Machine-learning estimates, not calculations

Formula & Symmetry & Case & Theory & Result \\
\hline
monoclinic HfO2 & P21/c & Nb on Hf's site next to W on Hf's site & ML-estimated hybrid DFT (HSE06) & binding energy (positive if they attract) (Nb_Hf(-1) + W_Hf(-1) → Nb_Hf–W_Hf(-2)) -0.12 eV \\
InGaZnO4 & P2/m & Sr on Zn's site next to interstitial H, an ordered alloy & estimated hybrid DFT (HSE06) & binding energy (positive if they attract) (Sr_Zn(0) + H_i(+1) → Sr_Zn–H_i(+1)) 0.22 eV \\
silicon & - & complex of substitutional vanadium and a native silicon interstitial & estimated hybrid DFT (HSE06) & binding energy (positive if they attract) (vanadium_Si(-1) + Si_i(0) → vanadium_Si–Si_i(-1)) 2.06 eV \\
zinc-blende SiGe & F-43m & As on Si's site next to interstitial Li, an ordered alloy & estimated hybrid DFT (HSE06) & binding energy (positive if they attract) (As_Si(+1) + Li_i(+1) → As_Si–Li_i(+2)) -0.35 eV \\
2H-tungsten disulfide & - & silicon–tantalum complex (Si_W–Ta_W) & ML-hybrid DFT (HSE06) & binding energy (positive if they attract) (Fermi level at mid-gap) -0.44 eV \\
low quartz (silica) & - & carbon–carbon complex (C_Si–C_i) & estimated hybrid DFT (HSE06) & binding energy (positive if they attract) (C_Si(0) + C_i(+1) → C_Si–C_i(+1)) 2.42 eV \\
carbon & No. 227 & magnesium–tungsten complex (Mg_C–W_C) & ML-estimated hybrid DFT (HSE06) & binding energy (positive if they attract) (Mg_C(-1) + W_C(+2) → Mg_C–W_C(+1)) 5.21 eV \\
rutile GeO2 & P42/mnm & P on O's site next to interstitial Na & surrogate hybrid DFT (HSE06) & binding energy (positive if they attract) (Fermi level at the valence band's top) -1.14 eV \\